Rough figures, taken from calculations and perturbed at random

HfO2 [P21/c], Cu migration by the interstitial mechanism, monoclinic, charge +1; approximate HSE06; long-range migration barrier (within the (1 0 0) plane): 1.86 eV
TiO2 [I41/amd], interstitial Ru diffusion, anatase, charge +4, unpaired electrons: 2; approximate HSE06; energy barrier for diffusion (excluding formation) (in all three dimensions): 1.43 eV
MoS2, interstitial F [-1], bulk 2H; approximate r2SCAN (remark: r2SCAN's barrier changed by -0.11 eV from the smaller supercell to the larger, so it may not be converged in the cell's size); migration barrier (within the (0 0 1) plane): 1.12 eV
β-Si3N4, C substituting for Si beside substitutional C on the Si sublattice; approximate HSE06 (remark: C_Si–C_Si(-4) may not be converged); energy of the -2/-4 transition above the valence band top: 4.2 eV
wurtzite AlN, Li on Al's site; approximate HSE06; -1/-2 transition level relative to the CBM (downward): 3.66 eV
α-Al2O3, substitutional C on the O site and Zr on the Al sublattice on neighbouring sites; approximate HSE06; 0/-1 charge-state transition energy above the VBM: 4.44 eV
HfZrO4 [Pc], Ti_Hf substitution paired with Y in place of one Hf atom, an ordered alloy; approximate HSE06; binding energy for Ti_Hf(0) + Y_Hf(0) → Ti_Hf–Y_Hf(0): 0.22 eV
h-BN, H_i defect next to B occupying one N site; approximate HSE06; binding energy for B_N(-1) + H_i(+1) → B_N–H_i(0): 2.82 eV
MgO [Fm-3m], nearest-neighbour pair of the Sc-on-Mg substitution and substitutional Ti on the Mg site; approximate HSE06; binding energy (positive if they attract) (Sc_Mg(0) + Ti_Mg(0) → Sc_Mg–Ti_Mg(0)): 1.13 eV
wurtzite GaN, Li on the Ga sublattice as a nearest neighbour of the Si-on-Ga substitution; approximate HSE06; binding energy for Li_Ga(-1) + Si_Ga(+1) → Li_Ga–Si_Ga(0): 0.84 eV
bixbyite Y2O3, complex of Si replacing an Y atom and an O_i interstitial; approximate HSE06; depth of the +1/-1 level below the CBM: 4.25 eV
C [Fd-3m], Cr atom at an interstitial site carrying total charge 0, diamond-cubic; approximate HSE06 (remark: At the highest saddle the closed shell isn't the lowest electronic state); long-range migration barrier (in all three dimensions): 2.63 eV
diamond cubic Si, As on Si's site next to interstitial C; approximate HSE06; binding energy of the complex formed via As_Si(+1) + C_i(-1) → As_Si–C_i(0): 0.64 eV
monoclinic ZrO2 [P21/c], Ge-on-Zr substitution paired with one Ta atom in place of a host Zr atom at nearest-neighbour distance; approximate HSE06 (remark: some electrons of Ge_Zr–Ta_Zr(-2) may be the host's own); transition level above valence band (-1/-2): 4.73 eV
α-quartz SiO2, nearest-neighbour configuration of Sn at a site normally held by Si and an interstitial K atom; approximate HSE06 (remark: the host may rearrange around Sn_Si–K_i(-1); the host may rearrange around K_i(-1)); complex binding energy, Sn_Si(0) + K_i(-1) → Sn_Si–K_i(-1): 4.85 eV
4H-SiC [P63mc], Ga on Si's site next to vanadium (V, which isn't a vacancy) on Si's site; approximate HSE06; Eb (positive = bound) for neutral defects: 1.49 eV
zinc-blende GaAs, Mg_Ga-V_Ga pair; approximate HSE06 (remark: Mg_Ga–v_Ga can rearrange into a lower defect; v_Ga can rearrange into a lower defect); fixed-charge binding energy for Mg_Ga(-1) + v_Ga(-1) → Mg_Ga–v_Ga(-2): 0.56 eV
germanium, Si on Ge's site next to Sn on Ge's site; approximate HSE06; pair binding energy for a Fermi level at the valence band's top: -0.3 eV
Si2N2O [Cmc21], Ge atom at an interstitial site, q = +2, orthorhombic; approximate HSE06; diffusion barrier (along [0 0 1]): 0.42 eV
tetragonal GeO2, Al_Ge-F_O complex; approximate HSE06; neutral-state association energy: 4.54 eV
Ga2O3, N interstitial in charge state +1, β-phase, unpaired electrons: 2; approximate r2SCAN (remark: If the spin changes on the way, to 0 unpaired electrons, the barrier in r2SCAN could be as low as 1.16 eV, or lower if opposite spins part; If the spin changes on the way, to 0 unpaired electrons, the barrier in HSE06 could be as low as 1.17 eV, or lower if opposite spins part; In r2SCAN, in the smaller cell, this record's own spin lies at only 1.11 eV at the highest saddle of the path with 0 unpaired electrons); rate-limiting migration barrier (along [0 1 0]): 2.09 eV